Approximate values from a learned model for materials that may not exist (not simulated directly).

| crystal | symmetry | case | theory | remark | result |
|---|---|---|---|---|---|
| Ta2AlC on AlSb(001) | - | - | ML-r2SCAN with HSE06 band edges | this method failed a lab check | Ec − EF at the interface 0.78 eV |
| tetragonal TaIn | P4/nmm | - | ML-r²SCAN | - | estimated VBM–CBM gap 0.00 eV |
| triclinic NiIrSe6 | P-1 | Tm at the Ir position (Tm_Ir) | ML-r2SCAN with HSE06 band edges | further charges may be stable; 4f levels left out | ε(0/-) − Ev 0.55 eV |
| rhombohedral Y2SnTe | R-3m | (10-14) surface plane | ML-r²SCAN | - | electron work function 3.94 eV |
| tetragonal ordered MgGe0.5Si0.5As2 | I-4 | (100) surface plane | ML-BEEF-vdW, on RPBE's structures | - | OH adsorption energy (BEEF-vdW) -1.01 eV |
| hexagonal CaZnSi | P6_3/mmc | - | ML-r²SCAN | - | intrinsic resistivity at 300 K 73 μΩ-cm |
| LaScZn12Cu12 | P6/mmm | - | ML-r²SCAN | - | elastic shear modulus 48.5 GPa |
| cubic BaIr4Sn12 | Im-3 | (411) surface plane | ML-r2SCAN+rVV10 | - | electron work function 4.10 eV |
| trigonal Cr2RhTe6 | P-31m | - | ML-r2SCAN+rVV10 | - | elastic shear modulus 14.5 GPa |
| orthorhombic LaCrOS2 | Pnma | (100) surface plane, from the bulk band edges | ML-HSE | - | ionization potential 5.70 eV |
| orthorhombic Ti3GaAl | Cmcm | - | ML-GGA-PBEsol | - | intrinsic resistivity at 300 K 45.3 μΩ-cm |
| LaC4SeF9 | P4/nmm | - | ML-r²SCAN | - | me* 4.3 m_e |
| fluorite-structured SrF2(111) covered by Rh(001) | - | - | ML-r2SCAN+rVV10 with HSE06 band edges | - | Ec − EF at the interface 3.85 eV |
| monoclinic CsTlMnBr4 | P2_1/m | - | ML-r2SCAN+U+rVV10 | - | effective mass of holes 2.18 m_e |
| orthorhombic palladium metaarsenate | Pmna | temp. 300 K | ML-r²SCAN | - | isotope-pure lattice thermal conductivity (LTC) 8.9 W m⁻¹ K⁻¹ |
| α-MoB-structured WB(110) covered by CuZn(110) | - | - | ML-r2SCAN+rVV10 | this method failed a lab check | interface separation energy 3.01 J m⁻² |